Estimates, from a fitted model

Columns: ML-estimated Debye temperature [kelvins]; ML-estimated thermal conductivity [W/(m K)]; ML-estimated mean atomic volume [Å³]; ML-estimated melting point [kelvin]; ML-estimated bulk modulus K [GPa]
SrFe3Sb | 270 4.8 18.7 1400 69
CeBr2 | 160 1.5 32 1200 20.9
Nb9Ni2 | 300 16 16.7 1800 190
In2SbCl | 160 2.2 29 710 33.6
KEu3TmSb6S14 | 210 0.72 25 1100 34.2
Cu6W6N | 360 20 13.2 1700 253
VTlAsO5 | 290 1.7 15.0 1100 41.9
Nb0.6Ru1.4 | 380 23 14.8 2100 277
TaNiZrN3 | 480 7.2 10.9 2000 234
Ni5Ga2Y | 370 18 13.6 1400 141
AgYGe | 340 2.4 20 1800 93
MgNi0.125Pd1.125Sb | 280 27 19.2 1300 90
GaCdAs [P63/mmc] | 230 2.8 23 880 58
Ag9YTe6 [I4/mcm] | 150 0.28 25 1200 52
Sc2.94Ru0.06Ir5B2 | 370 19 13.8 2200 254
K2As3Ru3 | 220 7.9 22 1300 42.7
Y4S3O4 | 380 4.6 16.9 1900 104
LaO2 | 410 6.0 15.0 2500 146
Re4CeAs12 | 340 4.0 18.3 1700 137
YOBi | 210 18 22 1600 71
AlCO0.25S0.75 | 430 11 16.0 1400 46.2
LiAl0.75Zn0.25 | 480 45 16.0 900 45.5
GaCrCe | 240 2.8 21 1300 65
Al2Ba2F2OTi2 | 310 2.1 18.9 1600 69
Mn3Rb2Te4 [Ibam] | 150 1.2 33 1200 19.4
Zn3Al | 330 90 15.4 720 78
Mn3Ir0.99Al0.01Si | 450 7.9 13.2 1600 149
BiEuS2O | 230 1.6 21 1400 72
TiSBr | 220 2.8 23 1300 23.1
Ag3Ni2TaO6 | 300 2.0 12.2 1600 137
EuSe0.84S0.16 | 230 2.3 29 2000 52
Pd3TiLa | 210 13 18.1 1500 113